Ni4Nb2O9 in No. 52 by ML-r2SCAN+U -> formation energy -2.04 eV/atom
BaTiAg4Se9 in No. 69 by ML-r2SCAN+rVV10 -> formation energy -0.60 eV/atom